Neural-network predictions for possibly hypothetical materials (not simulated directly)

- Cu2InGaSe3S (space group No. 1), (1-11)-oriented surface: ML-r²SCAN surface energy 0.4 J/m2
- Ba2HfF8 (space group No. 62): ML-r²SCAN electronic permittivity 2.5
- R-3m Sb2Te3(0001)/R-3 MgTiO3(01-12) interface, fit 2: ML-r2SCAN+rVV10 with HSE06 band edges valence offset (film less substrate) 2.7 eV
- Ta3Nb3V6Cd4 (space group No. 123): ML-r²SCAN plasma frequency 2.9 eV
- Na3BS3 (space group C2/c), S vacancy: ML-r2SCAN+rVV10 with HSE06 band edges (remark: further charges may be stable) transition level above valence band (+1/0) 1.8 eV
- NaCa3GeSe3 (space group No. 217), neutral V_{Se} defect, selenium-rich environment: ML-r²SCAN defect formation energy 4.8 eV
- amorphous Ba51Ti29Nb20 oxide: ML-r2SCAN+rVV10 (remark: a learned potential made the glass) formation energy -3.2 eV/atom
- amorphous Ga20Ge16Se48S16: an ML model of a learned potential density 4.1 g/cm³